# Values estimated by a neural network for materials that may not exist (not simulated directly)

ML-r2SCAN and HSE06 run on Gd₄Cr₄SiO₂₀ [I4₁/a] finished: static dielectric constant κ = 13.0
ML-HSE06 with spin–orbit coupling run on Al₀.₁₈₇₅Ga₀.₈₁₂₅As/In₀.₁₈₇₅Al₀.₄₃₇₅Ga₀.₃₇₅P interface (substrate: GaAs(001)) (remark: this method failed a lab check) finished: valence-band offset (Al₀.₁₈₇₅Ga₀.₈₁₂₅As minus In₀.₁₈₇₅Al₀.₄₃₇₅Ga₀.₃₇₅P) = 0.52 eV
ML-RPBE run on (1 0 1̄)-oriented TaFeO₄ surface [C2/c] finished: ΔE_OH* (RPBE) = 1.50 eV
ML-HSE run on PbZn₂O₄ [P4₁22] finished: high-frequency dielectric constant ε_∞ = 4.45
ML-r2SCAN+rVV10 run on Bi2La2TeSe5 [P-1], (001) surface finished: IP = 5.67 eV
ML-r²SCAN run on amorphous Al55Sr19La15Si11 oxide (remark: a learned potential made the glass) finished: estimated energy gap including band tails = 4.13 eV
ML-r2SCAN+rVV10 run on hexagonal Re(101̄0) on a monoclinic Lu₂WO₆(101) substrate, coincidence cell 3 (remark: this method failed a lab check) finished: ideal work of separation (W_sep) = 1.98 J/m²
ML-r²SCAN run on amorphous Zn75Sn13In6W6 oxide (remark: a learned potential made the glass) finished: dielectric constant κ (static) = 14.6